- Pm-3m BaSnO₃(100) with a Cmc2₁ Rb₂Se₃(010) overlayer: ML-r²SCAN+rVV10 (remark: this method failed a lab check) work of separation 0.90 J/m²
- Fm-3m NdTe(100) with a Fm-3m MgO(100) overlayer: ML-r²SCAN+rVV10 (remark: this method failed a lab check) work of separation 0.49 J/m²
- I4/mmm MoSi2(110) on P-3m1 MgI2(0001): ML-r²SCAN+rVV10 (remark: this method failed a lab check) work of separation 0.37 J/m²
- Cmcm BaPd(010) with a R-3c Zr₃O(11-23) overlayer: ML-r²SCAN+rVV10 (remark: this method failed a lab check) work of separation 1.51 J/m²
- R-3c AlF₃(10-14) with a C2/m As₂Te₃(001) overlayer: ML-r²SCAN+rVV10 (remark: this method failed a lab check) work of separation 0.22 J/m²
- P4/nmm ThOSe(001) with a Pm-3m BaZrO₃(110) overlayer: ML-r²SCAN+rVV10 (remark: this method failed a lab check) work of separation 0.89 J/m²
- P4/mmm FeNi(101) on P6/mmm BaAg5(10-10): ML-r²SCAN+rVV10 (remark: this method failed a lab check) work of separation 2.36 J/m²
- Fm-3m PbS(111) on Fm-3m PbPo(110): ML-r²SCAN+rVV10 (remark: this method failed a lab check) work of separation 0.49 J/m²
- Fm-3m NaCl(110) with a F-43m CdS(110) overlayer, coincidence cell 2: ML-r²SCAN+rVV10 (remark: this method failed a lab check) work of separation 0.61 J/m²
- F-43m DyNiSb(110) with an Im-3m Li(110) overlayer: ML-r²SCAN+rVV10 (remark: this method failed a lab check) work of separation 1.53 J/m²
- P6₃/mmc Cd(0001) with a P-62m CaAgAs(10-10) overlayer: ML-r²SCAN+rVV10 (remark: this method failed a lab check) work of separation 1.26 J/m²
- Pm-3m PbTiO₃(100) with a Fm-3m Al(110) overlayer: ML-r²SCAN+rVV10 (remark: this method failed a lab check) work of separation 1.66 J/m²
- Fm-3m MgSe(100) with a Pm-3m CsPbBr₃(100) overlayer: ML-r²SCAN+rVV10 (remark: this method failed a lab check) work of separation 0.42 J/m²
- P6₃/mmc Ru(10-10) with a Fm-3m CaF₂(111) overlayer, coincidence cell 2: ML-r²SCAN+rVV10 (remark: this method failed a lab check) work of separation 0.82 J/m²
- R3c BiFeO3(11-20) on I41md NbAs(001): ML-r²SCAN+rVV10 (remark: this method failed a lab check) work of separation 3.78 J/m²
- I-42d CuInS₂(110) with a Pm-3m KTaO₃(110) overlayer: ML-r²SCAN+rVV10 (remark: this method failed a lab check) work of separation 1.02 J/m²
- R-3m CuInO2(11-20) on I41/amd ZrSiO4(100): ML-r²SCAN+rVV10 (remark: this method failed a lab check) work of separation 1.30 J/m²
- C2/c Bi2Ti4O11(201) on Fm-3m Au(100): ML-r²SCAN+rVV10 (remark: this method failed a lab check) work of separation 0.73 J/m²
- I-4 Cu₂ZnGeTe₄(001) with a Fm-3m Ag(110) overlayer: ML-r²SCAN+rVV10 (remark: this method failed a lab check) work of separation 1.32 J/m²
- I-42d AgAlSe₂(101) with an Immm V₃B₄(001) overlayer: ML-r²SCAN+rVV10 (remark: this method failed a lab check) work of separation 2.25 J/m²
- R-3m RbLaS₂(10-14) with a F-43m GaP(110) overlayer, coincidence cell 2: ML-r²SCAN+rVV10 (remark: this method failed a lab check) work of separation 0.46 J/m²
- P6₃/m Si₃N₄(10-10) with a Fm-3m ThGe(100) overlayer: ML-r²SCAN+rVV10 (remark: this method failed a lab check) work of separation 2.35 J/m²
- I4/mmm HfH₂(101) with an I-42d CdGeAs₂(110) overlayer: ML-r²SCAN+rVV10 (remark: this method failed a lab check) work of separation 1.50 J/m²
- Im-3m Mo(110) with a R-3m NaHF₂(01-12) overlayer: ML-r²SCAN+rVV10 (remark: this method failed a lab check) work of separation 0.71 J/m²